Surrogate-model predictions

surrogate r²SCAN+rVV10 predicts that HfRu(100) on a Co₂MnGe(110) substrate has an ideal work of separation (W_sep) of 4.42 J/m2.

surrogate r²SCAN+rVV10 predicts that P63/mmc Ti(10-11) on R-3m TlBiS2(01-12) (remark: this method failed a lab check: work of separation) has an ideal work of separation (W_sep) of 2.93 J/m2.